Estimated by a model fitted to DFT

Compound & Theory & Remark & W_sep [J m⁻²] \\
\hline
V(110) on top of Ti-terminated Ti2SC(0001) & estimated r2SCAN+rVV10 & this method has passed no lab check, and failed one on pairs that react & 4.57 \\
MgTi2O5(001) (Cmcm) on a Cu2MgSiS4(010) (Pmn2_1) substrate & estimated r2SCAN+rVV10 & - & 0.46 \\